Estimates for ideal, clean interfaces

film of hexagonal NbN(10-10) on BaCu2O2(101) | surrogate r2SCAN+rVV10 (remark: this method failed a lab check: work of separation) | work of separation 0.9 J/m²
film of CrB(111) on Cs2Se3(010) | surrogate r2SCAN+rVV10 (remark: this method failed a lab check: work of separation) | work of separation 1 J/m²